These calculated values have been blurred a little, so none is exact.

The entry for a hydrogen–silicon defect pair (H<sub>i</sub>–Si<sub>Y</sub>) in cubic Y<sub>2</sub>O<sub>3</sub> (Ia-3) (remark: Si_Y–H_i(-2) has rearranged away from the named sites) records the approximate DFT-HSE06 metastable double acceptor level (-/2-) below E<sub>c</sub> as about 1.22 eV.
Property: metastable double donor level (2+/+) below E<sub>c</sub>; system: a hydrogen–fluorine defect pair (H<sub>i</sub>–F<sub>O</sub>) in zircon-type ZrSiO<sub>4</sub>; approximate DFT-HSE06 value: 0.93 eV.
The metastable triple acceptor level (2-/3-) below E<sub>c</sub> obtained with approximate DFT-HSE06 for a germanium–calcium defect pair (Ge<sub>Zr</sub>–Ca<sub>Zr</sub>) in m-ZrO<sub>2</sub> is about 0.89 eV.
Within the approximate DFT-HSE06 approximation, the metastable double acceptor level (-/2-) below E<sub>c</sub> for Mg on Al's site next to a vacancy of Al in rhombohedral LaAlO3 (R-3c) takes the value 3.39 eV.
Note on an oxygen interstitial in beta-Si<sub>3</sub>N<sub>4</sub> (remark: the host may rearrange around O_i(-2)): metastable double acceptor level (-/2-) below E<sub>c</sub> with approximate DFT-HSE06 is 3.55 eV.
The value we adopt for the approximate DFT-HSE06 metastable donor level (+/0) below E<sub>c</sub> of a nitrogen–magnesium defect pair (N<sub>O</sub>–Mg<sub>Zn</sub>) in monoclinic InGaZnO<sub>4</sub> (P2/m, alloy in an ordered configuration) is 2.58 eV.
The approximate DFT-HSE06 number for the metastable triple acceptor level (2-/3-) below E<sub>c</sub> of P on Si's site in HfSiO4 (I41/amd) (remark: some electrons of P_Si(-3) may be the host's own) is 1.83 eV.
